These calculated values have been blurred a little, so none is exact.

In the case of Al in place of Ga or In at the interface of In0.5Ga0.5P on GaAs(001) (1.56×10¹⁴ per cm²), the energy on the Ga site in the fourth atomic layer of GaAs relative to the main interface site from approximate DFT-r2SCAN is 0.0 eV.
The predicted band offset CBM(TlI) − CBM(BaTe2) for the orthorhombic TlI(010)/tetragonal BaTe2(112) heterointerface, using approximate r2SCAN+rVV10 with HSE06 band edges, is about 0.64 eV.
Here the trap depth E_c − E_t (1−/3−) for the (C_S–N_S) defect complex in 2H-MoS2 (remark: C_S–N_S(-3) has its parts in two layers; at or just beyond a band edge in HSE06) is given by approximate DFT-HSE06 as 0.20 eV.
For the (Al_Si–Al_Si) defect complex in diamond cubic Si (Fd-3m, #227), the E_bind (n-type limit, E_F = E_c, energy released on pairing) expected from approximate DFT-HSE06 is about -0.69 eV.
In approximate DFT-HSE06, the metastable trap depth E_c − E_t (2+/1+) associated with the (O_C–P_C) defect complex in 4H-SiC is 1.93 eV.
The value we adopt for the approximate HSE06 with spin–orbit coupling change in electron Schottky barrier height of sample 3 of the contact of amorphous Ti0.50Si0.50 on silicon with Si replaced by In at plane 4, site 2 (4 Si neighbours) is about 0.6 eV.
[approximate DFT-r2SCAN] The E_seg (relative to bulk In0.5Ga0.5As) for B in place of Ga or In at the interface of In0.5Ga0.5As on InP(001) (0.72×10¹⁴ per cm²) is -0.30 eV.
The energy change on moving the impurity from the main interface site to the Si site in the first atomic layer of Si0.75Ge0.25 that approximate DFT-r2SCAN assigns to the Si-on-Si0.75Ge0.25(001) heterojunction with Te incorporated on an interfacial Ge or Si lattice site (1.66×10¹⁴ cm⁻²) (remark: the alloy is an ordered stand-in) is about 0.1 eV.
In this work, the band offset VBM(GaSe) − VBM(MoS2) for MoS2 on GaSe (remark: this method failed a lab check: barrier for holes) at the approximate r2SCAN+rVV10 with HSE06 band edges level is -0.01 eV.
With the approximate DFT-r2SCAN functional, the lowest energy found at a separation of 4.35 Å relative to the nearest-neighbor pair (charge state 0) for the (F_O–Mg_Al) defect complex in rhombohedral LaAlO3 (R-3c, #167) works out to about 0.32 eV.
Applied to Ir in Ru at 900 K, approximate DFT-r2SCAN gives the minimum segregation energy as about -0.5 eV.
For the bulk-to-site segregation energy of As_Ge at the a-Ni0.50(Si,Ge)0.50/Si0.5Ge0.5 interface (layer 3, site 4, neighbors: 4 Si, sample 2), approximate r2SCAN (VASP, unrelaxed) yields about -0.7 eV.
[approximate r2SCAN+rVV10 with HSE06 band edges] The Schottky barrier height for electrons for the Bi(0001)/C(001) (diamond structure) interface is 4.01 eV.
Applied to vacancy-mediated Cl diffusion on the O sublattice in hexagonal La2O3 (q = +1) (remark: If the spin changes on the way, to 2 unpaired electrons, the barrier in r2SCAN could be as low as 2.40 eV; If the spin changes on the way, to 2 unpaired electrons, the barrier in HSE06 could be as low as 2.57 eV), approximate DFT-r2SCAN gives the upper bound to the energy barrier for migration in three dimensions as about 2.71 eV.
Evaluating the trap level E_t − E_v (5+/3+) for the (C_O–N_O) defect complex in alpha-Al2O3 (R-3c, #167) (remark: C_O–N_O(+5) may not be converged; the host may rearrange around C_O–N_O(+3)) with approximate DFT-r2SCAN gives about 0.05 eV.
For the highest saddle-point energy for solute jumps of vacancy-mediated In diffusion on the B sublattice in zinc-blende BN (q = -3), approximate DFT-r2SCAN yields about 0.24 eV.
Here the highest saddle-point energy for solute jumps for Hf migration by the vacancy mechanism in Y2O3 (Ia-3, bixbyite, on Y's site, paired with a vacancy of Y, charge -2) is given by approximate DFT-HSE06 as about 3.6 eV.
For reference, the approximate r2SCAN+rVV10 with HSE06 band edges band offset VBM(GeSb2Te4) − VBM(ZrO2) for the rhombohedral GeSb2Te4(0001)/tetragonal ZrO2(101) heterointerface is about 4.05 eV.
